ML-r2SCAN gives a single silicon impurity atom in elemental magnesium (Mg) (space group P6_3/mmc, No. 194) a solution energy relative to the elemental solute of 0.1 eV.
ML-r2SCAN+rVV10 with HSE06 band edges predicts that a N-on-S substitution in HfP2S6 (space group Fdd2, No. 43) (remark: further charges may be stable) has a (0/1-) defect level above the top of the valence band of 0.9 eV.
ML-r2SCAN with HSE06's shift gives Ge37Si23Te24S16 glass (remark: a learned potential made the glass; this method failed a lab check) a predicted Tauc-plot optical bandgap of 0.7 eV.
ML-r2SCAN predicts that amorphous Te78Mg22 oxide (remark: a learned potential made the glass) has an energy of formation of -1.7 eV/atom.
ML-r2SCAN gives Mo50Co25B18C7 glass (remark: a learned potential made the glass; the modulus is about 15% above a fully relaxed glass's) a Young's modulus E of 210 GPa.
ML-RPBE predicts that the (110) surface of Pt4RbSrZn4 (space group Cmmm, No. 65) has a hydrogen adsorption energy calculated with the RPBE functional of -0.3 eV.
an ML model of the study of adsorption in HSE06+D4 (starting from r2SCAN+rVV10's structures) predicts that the (3-2-11) surface of CrGa5Ru6 (space group P-3, No. 147) has a hydrogen adsorption energy E_ads at the HSE06-D4 level of -0.9 eV.
ML-r2SCAN with HSE06 band edges predicts that Ni on Mg's site in Cu2MgSiSe4 (space group Pmn21) (in the growth that favours it most) (remark: further charges may be stable) has a midgap formation energy of 0.5 eV.
ML-r2SCAN+rVV10 with HSE06 band edges predicts that an Ir3Ge7(110) (Im-3m) contact to ZrO2(110) (Pca2_1), fit 2 (remark: this method failed a lab check) has a barrier height ΦBn of 1.8 eV.
ML-r2SCAN+rVV10 predicts that 33.3Bi2O3·66.7SnO2 glass (remark: a learned potential made the glass) has a Young's modulus E of 74 GPa.
ML-r2SCAN+rVV10 with HSE06 band edges gives a TiSi2(001) (Cmcm) contact to LaCuOSe(102) (P4/nmm) (remark: this method failed a lab check) a barrier height ΦBn of 1.6 eV.
ML-PBE0 gives AlBe2GeO7Tb (space group Pnma, No. 62) (remark: without LO-TO splitting) a highest-frequency Γ mode without LO–TO splitting of 992 cm-1.
ML-LDA gives the (02-21) surface of As8Hf5Sc3 (space group R-3m, No. 166) a work function of 4.0 eV.
ML-r2SCAN predicts that Zr3WGe4S2Te2 (space group C2/m) has a modulus of rigidity of 52 GPa.
ML-r2SCAN+rVV10 gives Ge29As35Te20Se16 glass (remark: a learned potential made the glass) a formation energy E_f of 0.0 eV/atom.
ML-r2SCAN+rVV10 gives monolayer ZrS3 contacted by Zn(10-10) an unrelaxed work of separation W_sep of 0.4 J m-2.
ML-r2SCAN gives a neutral vacant Ir site in Al9Ir2 (space group P2_1/c, No. 14) (iridium chemical potential at its upper limit) an energy of formation of 4.3 eV.
ML-r2SCAN gives 90.4SnO2·3.2Al2O3·3.2In2O3·3.2GeO2 glass (remark: a learned potential made the glass) a static relative permittivity of 14.
ML-r2SCAN+rVV10 gives a RuAl(110)/Si-ended RuSi(111) (caesium chloride type) stack (remark: this method failed a lab check) a work of separation (WoS) of 3.7 J m-2.
ML-r2SCAN+U and HSE06 gives CaCo3MnO8 (space group P-6, No. 174) a static relative permittivity of 11.
ML-r2SCAN predicts that NaV3SiMoO9 (space group R3) has a modulus of rigidity of 78 GPa.
an ML model of the study of a defect (r2SCAN, against HSE06's band edges) predicts that an Ir-on-Ga substitution in AsBeGaTe (space group P-3, No. 147) (remark: further charges may be stable) has a defect formation energy at mid-gap under the most favorable growth conditions of 2.6 eV.
ML-r2SCAN+rVV10 predicts that monolayer GaSe on Hf(0001) has an unrelaxed work of separation W_sep of 4.3 J m-2.
ML-r2SCAN+rVV10 gives a Cu(001)/CaWO4(112) (scheelite type) stack (remark: this method failed a lab check) a work of separation (WoS) of 0.7 J m-2.
ML-r2SCAN+rVV10 with HSE06 band edges gives monolayer MoS2 contacted by Fe(110) (remark: this method failed a lab check) a barrier height ΦBn of 0.8 eV.
ML-r2SCAN with HSE06 band edges predicts that a F-on-O substitution in barium disilicate (BaSi2O5) (space group Pnma, No. 62) (remark: further charges may be stable) has a (0/1-) defect level above the top of the valence band of 5.4 eV.
ML-r2SCAN+rVV10 gives amorphous Ta30S54Ti16 (remark: a learned potential made the glass) a formation energy E_f of -1.1 eV/atom.
ML-r2SCAN predicts that the (001) surface of CaCo2Si2 (space group I4/mmm, No. 139) has a r²SCAN adsorption energy of H of -0.3 eV.
ML-r2SCAN+rVV10 gives the (10-11) surface of ordered Hf0.25Ti0.75C (space group R-3m, No. 166) a work function of 3.7 eV.
an ML model of a dielectric-dependent hybrid+SOC gives the Y0.5Bi0.5ScO3/Ca0.5Pb0.5Hf0.5Ge0.5O3 heterojunction grown on BiScO3(001) (remark: this method failed a lab check) a conduction band offset ΔEc (positive if lower in the first layer) of 0.3 eV.
ML-r2SCAN+rVV10 gives monolayer MoS2 contacted by Pt(111) an unrelaxed work of separation W_sep of 1.2 J m-2.
ML-r2SCAN gives amorphous SiO2/HfO2 with an oxide layer of 50% Be and 50% Ti (remark: a learned potential made the glass; this method failed a lab check; the HfO2 is largely crystalline) a Vt shift of 0.03 V.